Machine-learning estimates, not calculations

At the ML-estimated r²SCAN+rVV10 level, Im-3m W(100) on I4/mmm Pr2O2Te(101) (remark: this method failed a lab check: work of separation) shows an ideal work of separation of 1.78 J m⁻².

At the ML-estimated r²SCAN+rVV10 level, YPd3(100) [Pm-3m] on top of LaAsTe(001) [Pnma] (remark: this method failed a lab check: work of separation) shows an ideal work of separation of 2.21 J m⁻².

According to ML-estimated r²SCAN+rVV10, LaNi2(111) [Fd-3m] on top of HfSe3(001) [P2_1/m] (remark: this method failed a lab check: work of separation) has an ideal work of separation of 1.67 J m⁻².

At the ML-estimated r²SCAN+rVV10 level, Ti3Al(0001) [P6_3/mmc] on top of Nb3Si(110) [P4_2/n] shows an ideal work of separation of 4.35 J m⁻².

According to ML-estimated r²SCAN+rVV10, HfRu(110) [Pm-3m] on top of K2O(110) [Fm-3m] (remark: this method failed a lab check: work of separation) has an ideal work of separation of 2.01 J m⁻².

At the ML-estimated r²SCAN+rVV10 level, P63/mmc Re(10-11) on P63mc MoN(11-20) shows an ideal work of separation of 5.01 J m⁻².

At the ML-estimated r²SCAN+rVV10 level, MgGeP2(100) [I-42d] on top of SrCO3(001) [Pnma] shows an ideal work of separation of 0.24 J m⁻².

At the ML-estimated r²SCAN+rVV10 level, Bi2Se3(0001) [R-3m] on top of Rb2TeCl6(111) [Fm-3m] shows an ideal work of separation of 0.22 J m⁻².

At the ML-estimated r²SCAN+rVV10 level, Pm-3m MgAu(111) on Pm-3m NbIr3(100) shows an ideal work of separation of 3.45 J m⁻².

At the ML-estimated r²SCAN+rVV10 level, Dy(10-10) [P6_3/mmc] on top of ScNi2(100) [Fd-3m] shows an ideal work of separation of 3.14 J m⁻².

At the ML-estimated r²SCAN+rVV10 level, ThRh3(100) [Pm-3m] on top of AgCuS(001) [Cmcm] (remark: this method failed a lab check: work of separation) shows an ideal work of separation of 3.2 J m⁻².

According to ML-estimated r²SCAN+rVV10, Fm-3m ZrN(100) on P-1 Nb2Se9(001) (remark: this method failed a lab check: work of separation) has an ideal work of separation of 1.2 J m⁻².

According to ML-estimated r²SCAN+rVV10, FePt(001) [P4/mmm] on top of PbTiO3(100) [P4mm] (remark: this method failed a lab check: work of separation) has an ideal work of separation of 1.85 J m⁻².

At the ML-estimated r²SCAN+rVV10 level, Y2BiO2(101) [I4/mmm] on top of ScNi2(110) [Fd-3m] shows an ideal work of separation of 2.35 J m⁻².

At the ML-estimated r²SCAN+rVV10 level, PtSe2(0001) [P-3m1] on top of AlInN2(110) [Pmc2_1] [wurtzite (10-10)] (remark: this method failed a lab check: work of separation) shows an ideal work of separation of 0.63 J m⁻².

At the ML-estimated r²SCAN+rVV10 level, Pm-3m UO3(100) on I4/m Ga2Te5(121) shows an ideal work of separation of 0.58 J m⁻².

According to ML-estimated r²SCAN+rVV10, Hf3Si2(110) [P4/mbm] on top of B6As(10-11) [R-3m] (remark: this method failed a lab check: work of separation) has an ideal work of separation of 3.55 J m⁻².

According to ML-estimated r²SCAN+rVV10, TaN(11-20) [P-6m2] on top of CuInS2(101) [I-42d] (remark: this method failed a lab check: work of separation) has an ideal work of separation of 2.33 J m⁻².

According to ML-estimated r²SCAN+rVV10, Pm-3m ScAl3(100) on P4/mmm PdHg(101) has an ideal work of separation of 2.84 J m⁻².

At the ML-estimated r²SCAN+rVV10 level, P63/mmc V2AlC(0001) on Fm-3m Pt(100) shows an ideal work of separation of 6.39 J m⁻².

At the ML-estimated r²SCAN+rVV10 level, Ni3N(0001) [P6_322] on top of WTe2(001) [Pmn2_1] shows an ideal work of separation of 1.65 J m⁻².

At the ML-estimated r²SCAN+rVV10 level, LaGaO3(010) with a Li(110) overlayer (remark: this method failed a lab check: a work of adhesion's change between two substrates) shows an ideal work of separation of 3.24 J m⁻².

According to ML-estimated r²SCAN+rVV10, Fm-3m LiBr(110) on I-42d AgAlS2(101) has an ideal work of separation of 0.41 J m⁻².

According to ML-estimated r²SCAN+rVV10, NbFeSb(110) [F-43m] on top of BaF2(110) [Fm-3m] has an ideal work of separation of 0.97 J m⁻².